ML-DFT (r2SCAN) predicts that a dilute Si solute in Ru (space group Fm-3m) has a solution enthalpy referenced to the pure solute element of -0.69 eV.
ML-DFT (r2SCAN) gives a dilute As solute in body-centered tetragonal indium a solution enthalpy referenced to the pure solute element of 0.44 eV.
ML-DFT (r2SCAN) gives a dilute Te solute in Sn (space group I41/amd) a solution enthalpy referenced to the pure solute element of -0.14 eV.
ML-DFT (r2SCAN) gives a dilute Mn solute in bcc tantalum a solution enthalpy referenced to the pure solute element of 0.27 eV.